Machine-learning estimates, not calculations

With surrogate r2SCAN+rVV10, we obtain for cubic AuZn(110) covered by orthorhombic Fe₃C(010) a work of separation of 3.03 J/m².

With surrogate r2SCAN+rVV10, we obtain for cubic AlAs(111)A covered by hexagonal ScTe(101̄0) (remark: this method failed a lab check: work of separation) a work of separation of 0.58 J/m².

With surrogate r2SCAN+rVV10, we obtain for hexagonal MgB₂(101̄1) covered by bcc Cs(110) a work of separation of 0.7 J/m².

Calculations on cubic Ir(100) covered by hexagonal TaSi₂(101̄1) with surrogate r2SCAN+rVV10 yield a work of separation of 5.22 J/m².